Machine-learning estimates, not calculations

ML-predicted HSE06 predicts that the nearest-neighbour pair of Ba occupying one Zr site and W on the Zr sublattice in monoclinic ZrO2 (P21/c) (remark: shallow levels aren't counted) has a position of the -1/-2 level above the VBM of 3.99 eV.
surrogate HSE06 gives Y on Hf's site next to interstitial Na in monoclinic HfO2 (P21/c) (remark: shallow levels aren't counted) a -1/-2 thermodynamic level (from VBM) of 5.66 eV.
estimated r2SCAN gives interstitial As atoms in charge state +1 in SiC (4H) a rate-limiting migration barrier of 2.44 eV.